ML estimates:

Crystal	Space group	Case	Theory	Remark	Result
La16.9Si15Ta5.6O48N14.4 glass	-	-	ML-DFT-r2SCAN	a learned potential made the glass	formation energy -2.86 eV per atom
SrZnOS	Cmc21	-	ML-DFT-HSE06	-	electronic part of the relative permittivity (ε_el) 4.12
Y3Ta27Nb6Ag2Pt	R3m	Y and Pt on each other's sites, charge: 0	ML-DFT-r2SCAN	-	formation energy of a close antisite pair 2.24 eV
Tl3RuF6	P-1	-	ML-DFT-r2SCAN	-	estimated energy gap 0.64 eV
ZrO2 with a Ba3W overlayer	-	-	ML-DFT-r2SCAN	a learned potential made the glass; this method failed a lab check	effective work function 3.54 eV
Fr2NiF4	I4/mmm	-	ML-r²SCAN+U+rVV10	-	formation energy from the elements -2.64 eV per atom
(011) WSb2O6 surface	P-1	from the bulk band edges	ML-DFT-HSE06	-	ionization energy 7.17 eV
YBi2O4F	R-3	-	ML-DFT-r2SCAN	-	average electron effective mass 0.57 m_e
MgTaRh2	P6/mmm	-	ML-DFT-r2SCAN	-	estimated energy gap 0.00 eV
MgBe2Te3	Cc	-	ML-DFT-r2SCAN	-	average electron effective mass 0.40 m_e
Fe2MoO6	P4_2/mnm	-	ML-DFT-r2SCAN	-	m_h 1.60 m_e
KCuNpS3	Cmcm	(010) surface, from the bulk band edges	ML-DFT-r2SCAN	-	ionization energy 2.94 eV